Rough figures, taken from calculations and perturbed at random

rutile TiO2 (P42/mnm), F on O's site next to F on O's site; approximate HSE06 hybrid DFT (remark: sensitive to the host's soft mode); association energy (F(O)^+ + F(O)^+ → (F(O)–F(O))^2+, > 0 is attractive): 0.25 eV
BN (F-43m), O migration by the vacancy mechanism, zinc-blende, on N's site, paired with a vacancy of N, charge +2; approximate HSE06 hybrid DFT (remark: The guest and the vacancy have formal charges of one sign, so they may repel, and be kept together only by the definition); Em (3D): 7.09 eV
Al2O3 (C2/m), Sn migration by the interstitial mechanism, θ-phase, charge 0; approximate r2SCAN meta-GGA; migration energy (Em) parallel to [0 1 0]: 0.18 eV
wurtzite AlN (P63mc), Ga on Al's site next to Zr on Al's site; approximate HSE06 hybrid DFT; (+/0) thermodynamic transition level above the valence band edge: 5.06 eV